SrMgF4 [Cmc21], (010) surface, from the bulk band edges; ML-DFT-r2SCAN; VBM depth below vacuum: 8.9 eV
SrMg2Zn4S8 [P6_3mc], (11-20) face, from the bulk band edges; ML-DFT-HSE06; VBM depth below vacuum: 6.0 eV
KVTeRh2O10 [Imm2], (010) face, from the bulk band edges; ML-DFT-HSE06; VBM depth below vacuum: 6.4 eV
Ba2Na2BeSnTe6As4 [P2_1/c], (011) face, from the bulk band edges; ML-DFT-HSE06; VBM depth below vacuum: 4.8 eV
LiMg2InF8 [P2/c], (100) face, from the bulk band edges; ML-DFT-r2SCAN; VBM depth below vacuum: 9.9 eV
Cu3WO6 [R-3], (10-11) face, from the bulk band edges; ML-DFT-HSE06; VBM depth below vacuum: 7.4 eV
Sr3CuMnO6 [C2/c], (40-1) face, from the bulk band edges; ML-DFT-r2SCAN; VBM depth below vacuum: 3.7 eV
niobium(IV) chloride (NbCl4) [P2], (22-1) face, from the bulk band edges; ML-r2SCAN+rVV10; VBM depth below vacuum: 6.5 eV